Estimates for ideal, clean interfaces

R-3m Y2C(0001) on Pm-3m LuMg(110) by ML-r2SCAN+rVV10 => W_sep 1.9 J m⁻²
Ir(111) in contact with Fe2P-structured Pd2Si(10−11) by ML-r2SCAN+rVV10 (remark: this method has passed no lab check, and failed one on pairs that react) => W_sep 3.43 J m⁻²
TiN(001) on HfSiO4(101) (zircon structure) by ML-r2SCAN+rVV10 (remark: this method failed a lab check: a work of adhesion's change between two substrates) => W_sep 1.31 J m⁻²
Ce(001) in contact with TaN-terminated TaN(10−11) (tungsten carbide type) by ML-r2SCAN+rVV10 (remark: this method has passed no lab check, and failed one on pairs that react) => W_sep 3.44 J m⁻²
SrSn(001) (Cmcm) with a MoTe2(001) (P21/m) overlayer by ML-r2SCAN+rVV10 => W_sep 0.63 J m⁻²
SnSe(100) (Pnma) with a Nb4N5(100) (I4/m) overlayer by ML-r2SCAN+rVV10 (remark: this method failed a lab check: work of separation) => W_sep 0.89 J m⁻²
SnS2(0001) (P-3m1) with a Zr2InN(10-10) (P63/mmc) overlayer by ML-r2SCAN+rVV10 (remark: this method failed a lab check: work of separation) => W_sep 1.62 J m⁻²
Ba(110) in contact with rutile-structured SnO2(101) by ML-r2SCAN+rVV10 (remark: this method failed a lab check: a work of adhesion's change between two substrates) => W_sep 3.55 J m⁻²